Compound & Method & Result \\
\hline
Mo(110)/SrMoO$_4$(112) (scheelite type) interface & ML-r²SCAN+rVV10 with HSE06 band edges & n-type SBH 0.79 eV \\
InP(110) (F-43m)/ZrSiO$_4$(100) (I4$_1$/amd) heterointerface & ML-r²SCAN+rVV10 with HSE06 band edges & valence band offset ΔE$_v$ (positive if lower in ZrSiO$_4$) 3.49 eV \\